Machine-learning estimates, not calculations

Within ML-estimated r²SCAN+rVV10, Im-3m Nb(111) on P21/c BaO2H2(001) (remark: this method failed a lab check: work of separation) is found to have an ideal work of separation (W_sep) of 1.6 J/m2. Within ML-estimated r²SCAN+rVV10, TaSb2 (20-1) [C2/m] deposited on BaGeO3 (001) [P2_12_12_1] (remark: this method failed a lab check: work of separation) is found to have an ideal work of separation (W_sep) of 0.4 J/m2. Within ML-estimated r²SCAN+rVV10, SiB3 (100) [Imma] deposited on GeTe (110) [Fm-3m] is found to have an ideal work of separation (W_sep) of 2.1 J/m2. Ir (100) [Fm-3m] deposited on LaTaO4 (001) [P2_1/c] was studied in ML-estimated r²SCAN+rVV10 (remark: this method failed a lab check: work of separation), where its ideal work of separation (W_sep) equals 1.1 J/m2. W (100) [Pm-3n] deposited on Ag (111) [Fm-3m] was studied in ML-estimated r²SCAN+rVV10, where its ideal work of separation (W_sep) equals 3.3 J/m2. Within ML-estimated r²SCAN+rVV10, ThN (111) [Fm-3m] deposited on DyH2 (111) [Fm-3m] is found to have an ideal work of separation (W_sep) of 2.4 J/m2. MgAg (110) [Pm-3m] deposited on AlTi4N3 (0001) [P6_3/mmc] was studied in ML-estimated r²SCAN+rVV10, where its ideal work of separation (W_sep) equals 3.2 J/m2. Within ML-estimated r²SCAN+rVV10, NiSb (10-10) [P6_3/mmc] deposited on Hf3AlN (001) [Cmcm] is found to have an ideal work of separation (W_sep) of 2.1 J/m2. Hf (10-11) [P6_3/mmc] deposited on CaF2 (111) [Fm-3m] was studied in ML-estimated r²SCAN+rVV10 (remark: this method failed a lab check: work of separation), where its ideal work of separation (W_sep) equals 0.8 J/m2. MoO2 (010) [P2_1/c] deposited on Au (100) [Fm-3m] was studied in ML-estimated r²SCAN+rVV10, where its ideal work of separation (W_sep) equals 0.7 J/m2. YRh2 (111) [Fd-3m] deposited on Th (111) [Fm-3m] was studied in ML-estimated r²SCAN+rVV10, where its ideal work of separation (W_sep) equals 3.5 J/m2. Within ML-estimated r²SCAN+rVV10, Cr3C (010) [Pnma] deposited on TaAs2 (20-1) [C2/m] is found to have an ideal work of separation (W_sep) of 4.2 J/m2. Sr2In2O5 (100) [Ima2] deposited on Ba3In2O6 (001) [I4/mmm] was studied in ML-estimated r²SCAN+rVV10, where its ideal work of separation (W_sep) equals 1.3 J/m2. CoSi (100) [P2_13] deposited on PmPo (100) [Fm-3m] was studied in ML-estimated r²SCAN+rVV10, where its ideal work of separation (W_sep) equals 2.2 J/m2. Within ML-estimated r²SCAN+rVV10, CaMg2N2 (0001) [P-3m1] deposited on Sr3SiO5 (101) [P4/ncc] is found to have an ideal work of separation (W_sep) of 1.3 J/m2. Within ML-estimated r²SCAN+rVV10, Zr3Te (110) [I-4] deposited on CoAl (110) [Pm-3m] is found to have an ideal work of separation (W_sep) of 3.9 J/m2. RhTe (10-10) [P6_3/mmc] deposited on Sr2SnS4 (010) [Ama2] was studied in ML-estimated r²SCAN+rVV10 (remark: this method failed a lab check: work of separation), where its ideal work of separation (W_sep) equals 0.6 J/m2. Pm-3m TiRu(111) on P-31c Ti3O(0001) was studied in ML-estimated r²SCAN+rVV10, where its ideal work of separation (W_sep) equals 5 J/m2. P3121 BaZnO2(10-10) on R-3m RbDyO2(0001) was studied in ML-estimated r²SCAN+rVV10, where its ideal work of separation (W_sep) equals 0.7 J/m2. LiPb (10-11) [R-3m] deposited on B (01-12) [R-3m] was studied in ML-estimated r²SCAN+rVV10 (remark: this method failed a lab check: work of separation), where its ideal work of separation (W_sep) equals 2.4 J/m2. CaS (100) [Fm-3m] deposited on SrTiN2 (001) [P4/nmm] was studied in ML-estimated r²SCAN+rVV10, where its ideal work of separation (W_sep) equals 1.3 J/m2. ZrTe5 (010) [Cmcm] deposited on AlAs (111)A [F-43m] was studied in ML-estimated r²SCAN+rVV10 (remark: this method failed a lab check: work of separation), where its ideal work of separation (W_sep) equals 0.4 J/m2. Within ML-estimated r²SCAN+rVV10, P4/mbm Ta3B2(111) on Fm-3m Fe3Si(111) is found to have an ideal work of separation (W_sep) of 4.8 J/m2. Within ML-estimated r²SCAN+rVV10, P21/m Pt6Si5(001) on Cmcm BaZnOS(110) (remark: this method failed a lab check: work of separation) is found to have an ideal work of separation (W_sep) of 1.9 J/m2. the Sc (0001)–VC (110) interface was studied in ML-estimated r²SCAN+rVV10 (remark: this method has passed no lab check, and failed one on pairs that react), where its separation work equals 5.3 J/m2. the Pd (111)–Ru-ended RuSi (111) interface was studied in ML-estimated r²SCAN+rVV10 (remark: this method has passed no lab check, and failed one on pairs that react), where its separation work equals 3.6 J/m2. W (111) [Pm-3n] deposited on VTc (111) [Pm-3m] was studied in ML-estimated r²SCAN+rVV10, where its ideal work of separation (W_sep) equals 6.9 J/m2. Within ML-estimated r²SCAN+rVV10, Ni (100) [Fm-3m] deposited on La2BiO2 (103) [I4/mmm] is found to have an ideal work of separation (W_sep) of 1.9 J/m2. Within ML-estimated r²SCAN+rVV10, MnAs (10-10) [P6_3/mmc] deposited on HgF2 (110) [Fm-3m] (remark: this method failed a lab check: work of separation) is found to have an ideal work of separation (W_sep) of 2.2 J/m2. Pt (111) [Fm-3m] deposited on SrCaSi (001) [Pnma] was studied in ML-estimated r²SCAN+rVV10 (remark: this method failed a lab check: work of separation), where its ideal work of separation (W_sep) equals 3.3 J/m2. Y2BiO2 (001) [I4/mmm] deposited on TbAs (100) [Fm-3m] was studied in ML-estimated r²SCAN+rVV10, where its ideal work of separation (W_sep) equals 1.5 J/m2. Within ML-estimated r²SCAN+rVV10, Fd-3m ZnGa2O4(100) on P3121 Te(10-10) is found to have an ideal work of separation (W_sep) of 0.5 J/m2.